Estimates, from a fitted model

For each compound: ML-estimated forbidden gap [electronvolts]; ML-estimated melting point [K]
Tb6K4BrF27 is 6.78 1084
YTeO3F is 4.20 1353
BiSbSe2S is 0.71 921
KGeBiSe4 is 1.45 877
Cs0.05Li0.95Cl is 8.98 829
PdAg2Ga2Zn4Se10 is 1.60 1210
SiPN3 is 5.50 1583
ErPSe4 is 1.89 1191
Ge0.85P0.15S2 is 3.02 878
Rb4S9N9 is 2.76 473
N0.06C0.94 is 1.76 1729
Ba3Tl2P4Se16 is 2.21 975
Ho0.03C0.97 is 1.73 2206
Cs4SeS is 3.04 882
Pr2HfO5 is 4.55 2542
Co2HgS4 is 0.83 1274
GaBiY4Se9 is 1.39 1470
Ba0.4Sr0.6O is 4.89 2332
GeAs0.1P1.9 [Pa-3] is 1.28 935
Y2SrTe4 is 1.59 1674
Na2SrSiS4 is 4.33 1353
AgZn2AlS4 is 3.25 1493
Be1.1Ga1.62Fe0.18Ge0.1O4 is 4.00 1689
Al1.99Sn0.01Te2Se is 2.23 1273
MgSrSeF is 2.71 1470
Ga1.99Mn0.01O3 [Pna21] is 4.84 1832
Ag3SCl is 1.23 861
CrY9Sb4O25 is 3.17 2166
SrRb2Sb6Cl18 [R-3] is 3.48 545
Li5AlS4 is 4.50 1416
Ba2Zn0.8Cd0.2S3 is 3.11 1589
Cu2ZnO2 is 2.21 1341